# Output of a DFT surrogate

With ML-r2SCAN, we obtain for Sr2Al3Cu6GeAu2 [P4mm] a root-mean-square Fermi velocity of 7.4 ×10⁵ m/s. With ML-r2SCAN+rVV10, we obtain for SrFeSe3 [Cmc21] a root-mean-square Fermi velocity of 2.2 ×10⁵ m/s. With ML-r2SCAN, we obtain for Y2AuRh3 [C2221] a root-mean-square Fermi velocity of 3.7 ×10⁵ m/s. Calculations on Ni4Ti3Si4 [Immm, no. 71] with ML-r2SCAN yield a root-mean-square Fermi velocity of 2.3 ×10⁵ m/s. Calculations on Ni5Sc [P6/mmm, no. 191] with ML-r2SCAN yield a root-mean-square Fermi velocity of 3.7 ×10⁵ m/s. With ML-r2SCAN, we obtain for Ca5Rh5Zn [Cmcm] a root-mean-square Fermi velocity of 3.4 ×10⁵ m/s. Calculations on Zn2PtSi6 [Immm, no. 71] with ML-r2SCAN yield a root-mean-square Fermi velocity of 6.9 ×10⁵ m/s. With ML-r2SCAN, we obtain for Ir2Ni2La [I4/mmm, no. 139] a root-mean-square Fermi velocity of 3.3 ×10⁵ m/s. Calculations on GaCo2Ti3 [Pmc21, no. 26] with ML-r2SCAN yield a root-mean-square Fermi velocity of 1.7 ×10⁵ m/s. With ML-r2SCAN, we obtain for Ti4SrSb2O7 [Amm2, no. 38] a root-mean-square Fermi velocity of 5.9 ×10⁵ m/s. With ML-r2SCAN+rVV10, we obtain for Zn2Ba6NS [P21/c, no. 14] a root-mean-square Fermi velocity of 1.8 ×10⁵ m/s. With ML-r2SCAN+U, we obtain for Bi5Ni3Fe2Cd2O18 [P4mm, no. 99] a root-mean-square Fermi velocity of 2.4 ×10⁵ m/s.